The numbers that follow are not calculations or measurements: all are machine-learned estimates of what the specified method would give. Some random noise has been added.

Estimated binding energy E$_{b}$ for neutral defects (energy cost of separating the pair) for vanadium at an interstitial site neighboring platinum at an interstitial site in diamond cubic Si (No. 227) (ML-estimated HSE06 hybrid DFT): about 0.9 eV.
The binding energy (positive if they attract) (between neutral defects) obtained with ML-estimated HSE06 hybrid DFT for Pd<sub>Ge</sub>-Sb<sub>Ge</sub> in zinc-blende SiGe (#216, ordered alloy phase) is 1.25 eV.
The table lists the ML-estimated HSE06 hybrid DFT capture energy (drop in energy on adding one neutral interstitial to the neutral cluster) for the complex formed when an extra sulfur atom between lattice sites joins a vacancy decorated with two S on adjacent substitutional sites in Si (silicon) as about 4.26 eV.
Result for one carbon atom in place of a host Si atom at the boundary between Si (111) and a film of LaRh3 (remark: an idealized interface), ML-estimated r2SCAN meta-GGA level, energy of segregation (dopant at the optimal interface site minus dopant in the semiconductor): about -1.0 eV.
ML-estimated HSE06 hybrid DFT | a Pt interstitial neighboring Cd at the Al position in corundum (aluminium oxide) | binding energy (> 0 is attractive) for neutral defects | 5.75 eV
The work of separation (relaxed separated slabs minus the joined interface, per unit area, with the impurity on its preferred side) that ML-estimated r2SCAN meta-GGA assigns to IrO2 (101) coated with Cu3Au (111), with sulfur at a dose of 1.1e15 cm^-2 at the boundary (remark: not checked against measurements) is 0.70 J/m².
Entry for Cu on Ti's site next to Mo on Ti's site in rutile TiO2 (P42/mnm): ML-estimated HSE06 hybrid DFT binding energy of the complex (> 0 is attractive) for neutral pair from neutral constituents = 1.32 eV.
Going by ML-estimated HSE06 hybrid DFT, the pairing energy for neutral pair from neutral constituents (positive means attraction) for In on Ge's site next to interstitial F in diamond-cubic Ge (Fd-3m) should be 0.8 eV.
At the ML-estimated HSE06 hybrid DFT level, the binding energy (positive if they attract) (between neutral defects) for a vacancy of Zn next to Hf on Zn's site in zinc-blende ZnSe (F-43m) is 3.31 eV.
Estimated best-site segregation energy (interface minus semiconductor interior) for antimony on a host lattice site at the plane of contact between TiSi2 (C54) and Ge (100) (remark: an idealized interface) (ML-estimated r2SCAN meta-GGA): -0.7 eV.
For a defect pair of a Mn dopant on a Si site and a Sc dopant on a Ge site (MnSi–ScGe) in zinc-blende SiGe (ordered mixed crystal), the pair binding energy (neutral defects, positive = bound) at the ML-estimated HSE06 hybrid DFT level of theory is about 1.7 eV.
Turning to the (S<sub>O</sub> + Ni<sub>i</sub>) complex in MgO (magnesium monoxide) (Fm-3m, cubic), the ML-estimated HSE06 hybrid DFT E<sub>b</sub> for neutral defects (isolated defects minus complex) amounts to 0.5 eV.
